Estimated by a model fitted to DFT

crystal; functional; remark; result
P63/mmc Cr2AlC(0001) on R-3m RbSmO2(0001); surrogate r2SCAN+rVV10; this method failed a lab check: work of separation; work of separation (WoS) 0.42 J m⁻²
P6₃mc ZnO(112̄0)/P3̄m1 MgBe₂N₂(0001); surrogate r2SCAN+rVV10; -; work of separation (WoS) 1.79 J m⁻²
Na(110) on B-terminated YB₂(0001); surrogate r2SCAN+rVV10; this method has passed no lab check, and failed one on pairs that react; interfacial cleavage energy 2.47 J m⁻²
Pnma PdGe(011)/Cmcm ScGe₂(001); surrogate r2SCAN+rVV10; -; work of separation (WoS) 1.76 J m⁻²
Pm3̄m NdCd(100)/F4̄3m SiGe(110); surrogate r2SCAN+rVV10; this method failed a lab check: work of separation; work of separation (WoS) 2.78 J m⁻²
R-3m RbDyO2(0001) on F-43m BeS(111)B; surrogate r2SCAN+rVV10; -; work of separation (WoS) 0.46 J m⁻²
P-3m1 NiTe2(0001) on P-3m1 Sb2Te(0001); surrogate r2SCAN+rVV10; -; work of separation (WoS) 0.36 J m⁻²
Pd(111) on ZrSi(111) (FeB structure); surrogate r2SCAN+rVV10; this method has passed no lab check, and failed one on pairs that react; interfacial cleavage energy 4.06 J m⁻²
P6̄m2 WN(101̄2)/P3̄m1 Sc₂C(101̄0); surrogate r2SCAN+rVV10; -; work of separation (WoS) 4.8 J m⁻²
Fd3̄m YRh₂(111)/Pnma Ni₂Ge(001); surrogate r2SCAN+rVV10; -; work of separation (WoS) 3.55 J m⁻²
Na(110) on ε-TaN-type TaN(101̄1); surrogate r2SCAN+rVV10; this method has passed no lab check, and failed one on pairs that react; interfacial cleavage energy 1.42 J m⁻²
Sn(100) on Ti-terminated Ti₂SC(0001); surrogate r2SCAN+rVV10; this method has passed no lab check, and failed one on pairs that react; interfacial cleavage energy 3.47 J m⁻²